Compound, Space group, Case, Functional, Remark, Result
InSb(110) (F-43m)/Al2O3(11-23) (R-3c), -, -, ML-r2SCAN+rVV10, this method failed a lab check, interface separation energy 0.64 J/m^2
"(Ga,Be)Ox-inserted amorphous SiO2/HfO2 (inserted cations: 75% Ga, 25% Be)", -, -, ML-DFT-r2SCAN, a learned potential made the glass; this method failed a lab check; the HfO2 is largely crystalline, threshold voltage shift ΔVth 0.131 V
"In2O3–Ta2O5–TiO2 glass (78.5 mol% In2O3, 8.4 mol% Ta2O5, 13.1 mol% TiO2)", -, -, ML-r2SCAN with HSE06's shift, a learned potential made the glass; this method failed a lab check, predicted optical band gap (Tauc) 2.73 eV
a-ZrO2 with a Ru3Sb overlayer, -, -, ML-DFT-r2SCAN, a learned potential made the glass, unrelaxed work of separation 0.55 J/m^2
Al1 Cs3 Se3, P21/c, -, ML-r2SCAN+rVV10, without LO-TO splitting, highest optical phonon frequency at Γ 385 cm-1
Ba2 Cu1 Ga7, P4mm, -, ML-DFT-r2SCAN, -, predicted VBM–CBM gap 0.00 eV
Ac1 Cu1 Fe1 O5 Sr1, P4mm, 300 K, ML-r2SCAN+U, -, phonon thermal conductivity of the isotopically pure crystal 4.3 W/m·K
Ca4Sb2O(001) (I4/mmm)/GeTe(100) (Fm-3m), -, -, ML-r2SCAN+rVV10, this method failed a lab check, interface separation energy 0.66 J/m^2
film of Cu3Au(111) on Fe2P-type Pd2Si(0001), -, -, ML-r2SCAN+rVV10, this method failed a lab check, work of interfacial separation per unit area 2.76 J/m^2
Nb5 Se20 V3, Pm, -, ML-r2SCAN+rVV10, -, formation energy from the elements -0.82 eV per atom
Pb2ZrTiO6(100) (I4mm) [perovskite (110)]/Bi2O2Te(101) (I4/mmm), -, -, ML-r2SCAN+rVV10, this method failed a lab check, interface separation energy 0.93 J/m^2
Al2 As3 In1, P-4m2, "single As ↔ Al site swap, charge: 0", ML-DFT-r2SCAN, -, ΔE for site exchange of a nearby atom pair 2.69 eV
P42/mnm TiO2(101) on Pnma CaH2(100), -, -, ML-r2SCAN+rVV10 with HSE06 band edges, -, VBO (TiO2 relative to CaH2) -0.71 eV
SrxPb1−xHfO3 (x = 0.5)–La0.5Y0.5Sc0.5In0.5O3 heterointerface on a (001) BaSnO3 substrate, -, -, an ML model of a dielectric-dependent hybrid + spin-orbit coupling, this method failed a lab check, CBO (La0.5Y0.5Sc0.5In0.5O3 relative to Sr0.5Pb0.5HfO3) 1.15 eV
B2 Bi1 O6 Sc1, R-3, 300 K, ML-DFT-r2SCAN, -, phonon thermal conductivity of the isotopically pure crystal 4.7 W/m·K
N1 Pd1 Te1, P21/c, "neutral nitrogen vacancy (V_N), nitrogen chemical potential at its upper limit", ML-DFT-r2SCAN, -, E_form 1.66 eV
Ag2CdGeO4, Pma2, -, "ML-r2SCAN, quasi-harmonic to first order", -, αV/3 at room temperature (r2SCAN) 6.2 ppm/K
Ag3 Ca3 Ce1 Li1 Mg2 P8, Pm, "neutral magnesium vacancy (V_Mg), magnesium chemical potential at its upper limit", ML-DFT-r2SCAN, -, E_form 2.91 eV
Al5 Te8 Ti25 Zn12, P4/mmm, (111) facet, ML-DFT-r2SCAN, -, work function φ 3.85 eV
B8 Cr3 Ti1, P1, -, ML-DFT-r2SCAN, -, ħω_p 1.98 eV
ordered SiTe1.5Se0.5, C2/m, -, ML-HSE06 + spin-orbit coupling, -, mh 0.86 m_0
F1 I1 O1 Ra2, C2/m, -, ML-r2SCAN and r2SCAN+rVV10, -, electronic dielectric constant 3.34
sulvanite-type copper vanadium selenide, -, selenium vacancy (Vac_Se), ML-DFT-HSE06, further charges may be stable, (+/0) defect level above the top of the valence band 0.64 eV
Ir1 Lu2 Mg1 O6, P21/c, -, ML-DFT-HSE06, -, predicted VBM–CBM gap 1.53 eV
Ba1 Rh1 Sn3, Cmcm, -, ML-DFT-r2SCAN, -, predicted VBM–CBM gap 0.00 eV
Ga3 Li1 P2 Te2, P-4m2, -, ML-DFT-r2SCAN, -, electronic contribution to the dielectric constant from r2SCAN 8.4
Ca8 Hg1 Mg2 S2 Te9, C2221, -, ML-DFT-r2SCAN, -, electronic contribution to the dielectric constant from r2SCAN 6.37
Sm2O2S(0001) (P-3m1) grown on HfO2(110) (Pca21), -, -, ML-r2SCAN+rVV10 with HSE06 band edges, 4f levels left out, VBO (Sm2O2S relative to HfO2) 1.15 eV
La2 O6 Se1, I-42m, "(103) facet, from the bulk band edges", ML-DFT-HSE06, -, ionization potential (IP) 7.67 eV
Cl1 Se1, C2/m, (10-1) facet, ML-r2SCAN+rVV10, -, surface energy γ 0.17 J/m^2
Au1 F6 Ru1, P1, -, ML-DFT-r2SCAN, without LO-TO splitting, highest optical phonon frequency at Γ 623 cm-1
Ge1 Mn2 Ni3, P63mc, -, ML-DFT-r2SCAN, -, ħω_p 2.73 eV